Estimated by a model fitted to DFT

At the ML-predicted HSE06 hybrid DFT level, Hf_Ga–Cd_Ga in GaN shows an association energy for neutral pair from neutral constituents (energy cost of separating the pair) of 3.29 eV.
According to ML-HSE06 hybrid DFT, B on C's site next to Sc on C's site in C (Fd-3m) has an association energy for B_C^-1 + Sc_C^-1 -> (B_C–Sc_C)^-2 (energy cost of separating the pair) of -2.82 eV.